A fitted model's guesses for known or invented materials:

When an interstitial S atom (S_i) in ordered Sn0.75Ge0.25Se in Pm, #6 (at the defect's most favorable μ limit) is calculated with ML-r²SCAN+rVV10 with HSE06 band edges (remark: further charges may be stable), the defect formation enthalpy with the Fermi energy at midgap is 1.71 eV.
We ran ML-r²SCAN+rVV10 on the ordered Mg0.75Hg0.25S(1 0 0) surface in P-43m, #215 (from the bulk band edges) and found that its ionisation energy is 6.43 eV.
We ran ML-DFT-r2SCAN on CrIrSe4 in P21/c, #14 and found that its ħω_p is 1.90 eV.
When the Ca2ScPd3(1 1 4) surface in Immm, #71 is calculated with an ML model of the study of adsorption in HSE06+D4 (starting from r²SCAN's structures), the HSE06-D4 adsorption energy of OH is -2.09 eV.
We ran ML-r²SCAN with hybrid band edges on InAlAs2 with an a-Hf0.8Si0.2O2 overlayer (remark: a learned potential made the glass; this method failed a lab check) and found that its electron injection barrier is 2.08 eV.
When AgInWO5 in C2/c, #15 is calculated with ML-DFT-r2SCAN, the hole effective mass mp* is 5.9 mₑ.
When Ti4NbCo in C2/m, #12 is calculated with ML-DFT-r2SCAN, the intrinsic resistivity at 300 K is 67 μΩ cm.
We ran ML-DFT-r2SCAN on the Sc4C5(2 0 1) surface in Pbam, #55 and found that its E_surf is 1.51 J m⁻².